# ML estimates for known or invented materials (not first-principles results)

1. Mo3Ti7Mg12Th2Li12N30 (space group P-1, no. 2): ML-DFT-HSE06 predicted band gap 2.65 eV
2. CaPoTi2O7 (space group C2), Ag on Ca's site: ML-DFT-HSE06 (remark: further charges may be stable) transition level above valence band (+1/0) 0.53 eV
3. AgMg(110) on WSi2(001): ML-r2SCAN+rVV10 (remark: this method failed a lab check) work of separation 2.27 J/m²
4. Mn3Gd2C2 (space group Cmmm, no. 65): ML-DFT-PBEsol resistivity at 300 K 68 μΩ cm
5. TiAl3(001) [I4/mmm]/La2Zr2O7(110) [Fd-3m] Schottky contact: ML-r2SCAN+rVV10 with HSE06 band edges (remark: this method failed a lab check) electron barrier 1.57 eV
6. Pd(001) on Ta-ended TaN(0001) (ε-TaN structure): ML-r2SCAN+rVV10 (remark: this method failed a lab check) work of separation 5.92 J/m²
7. GaCoGe (space group P4/nmm, no. 129), neutral cobalt-site vacancy (V_Co), under cobalt-rich conditions: ML-DFT-r2SCAN formation energy 0.52 eV
8. SnHgNa2S4(100) (space group C2, no. 5): ML-DFT-r2SCAN ionization potential 6.16 eV
9. CuZn(110) on Mg-ended KMgF3(001): ML-r2SCAN+rVV10 with HSE06 band edges electron barrier 4.78 eV
10. HfSe3(001) [P21/m] covered by TaN(100) [Fm-3m]: ML-r2SCAN+rVV10 (remark: this method failed a lab check) work of separation 1.42 J/m²
11. Ag3Re2NaBr12 (space group Cmce, no. 64): ML-DFT-HSE06 electronic permittivity 4.37
12. Pd2AgNi2Cu (space group P4/mmm, no. 123): ML-r2SCAN, quasi-harmonic to first order mean linear thermal expansion at 300 K by r2SCAN 14.3 10⁻⁶/K